Neural-network predictions for real and hypothetical materials (not first-principles results)

Compound & Space group & System & Functional & RPBE-calculated nitrogen adsorption energy ΔE_N* [eV] \\
\hline
FeCo4Y4 & I4/mmm & (301) surface & ML-RPBE & -1.7 \\